Estimates, from a fitted model

ML-estimated thermal conductivity κ [W/(m K)]
PdF = 31.1
Li5YS4 = 3.76
NaGd(MoSe4)2 = 1.27
Sm3Pb13Rh4 = 10.4
Mg2NiO6Te = 4.83
Ba3Te2Se = 3.12
K3MnO5 = 1.56
Na3In13Ag2Te16Se6 = 0.59
Zr0.5Ti0.5CoSb = 11.7
TmPtAs = 5.8
Ni0.9Zn0.1Nb2O6 = 2.68
CeO6SbTi = 3.97
TcI4 = 0.97
CaTm2Sb4S4O8 = 1.72
MgGeAs2 = 8.4
Nd0.01Yb0.99VSe4 (I41/amd) = 1.28
Zr0.4CoRh0.6Sb = 5.6
PtRuSb (F-43m) = 13.5
NbP3 = 11.7
Tl2SiTe3 = 0.428
CrIO = 5.8
GeS0.96Se0.04 = 1.78
CsFeSb = 2.46
K6Dy21Se34H = 1.28
GaP0.9Sb0.1 = 23.0
La1.88Ce0.12MoO5 = 2.65
Nd3In5O12 = 5.8
NdAgSn = 2.24
CsTl2I3 (R-3) = 0.278
Sr2Sn3O8 = 4.54
Na2HfTeO6 = 3.46
Ba3Eu3In4Si6O24 = 2.84